formula, space group, system, functional, remark, result
Lu3TaO7, "Cmcm, no. 63", (110) surface, an ML model of the study of adsorption in HSE06+D4 (starting from r2SCAN's structures), -, H adsorption energy (HSE06+D4) 0.6 eV
BaTiO3/Sr0.5Ca0.5HfO3 on SrHfO3(001), -, -, an ML model of a dielectric-dependent hybrid + SOC, this method failed a lab check, valence band offset ΔE_v (positive if lower in Sr0.5Ca0.5HfO3) 0.9 eV
La10Mg4Ga5Ni9, "I4/mmm, no. 139", -, ML-r²SCAN, -, ρ(300 K) 162 μΩ·cm
"ZrO2 with a Ti3Ta metal gate, with 2 O/nm² at the interface", -, -, ML-r²SCAN, a learned potential made the glass; this method failed a lab check, effective work function 3.7 eV
"Ca0.5Pb0.5Zr0.5Ge0.5O3/NaSbO3 heterojunction, (001) orientation, at the in-plane lattice constant of PbSn0.5Ti0.5O3", -, -, an ML model of a dielectric-dependent hybrid + SOC, this method failed a lab check, conduction band offset ΔE_c (positive if lower in Ca0.5Pb0.5Zr0.5Ge0.5O3) -3.2 eV
antimony, "Fm-3m, no. 225", (111) surface, ML-r2SCAN+rVV10, -, workfunction 4.4 eV
Ti2Pb2C, "R-3m, no. 166", (01-15) surface, ML-r²SCAN, -, workfunction 4.1 eV
Hf solute in Pd at 500 K, -, -, ML-r²SCAN, -, ΔG_seg (bulk → GB) 0.0 eV
Pd4SiSe6, "Cc, no. 9", -, ML-r2SCAN+rVV10, -, hole effective mass m_h* 1.3 m₀
P63/mmc Ti2GaC(0001) on I4/mmm TiAl3(101), -, -, ML-r2SCAN+rVV10, this method failed a lab check, ideal work of separation 4.0 J/m²
P63/mmc BN(0001) on I-42d CdSiAs2(110), -, -, ML-r2SCAN+rVV10, this method failed a lab check, ideal work of separation 0.3 J/m²
O2MgCu4Ge3, P-4m2, -, ML-r²SCAN, -, heat of formation -0.6 eV/atom
AlNi8Ge6W, "Fmmm, no. 69", -, "ML-r2SCAN, quasi-harmonic to first order", -, direction-averaged linear expansion coefficient α_L(300 K) computed with the r2SCAN functional 13 ppm/K
Zn in Ru at 700 K, -, -, ML-r²SCAN, -, ΔG_seg (bulk → GB) -0.5 eV
amorphous Sc0.7Ca0.3O1.35 on 4H-SiC, -, -, ML-r2SCAN with hybrid band edges, a learned potential made the glass; this method failed a lab check, conduction-edge offset (Sc0.7Ca0.3O1.35 relative to 4H-SiC) 0.4 eV
ScV3O9, "P21/m, no. 11", aluminum-for-scandium substitution, ML-HSE06, further charges may be stable, (+/0) level relative to the valence band maximum 0.8 eV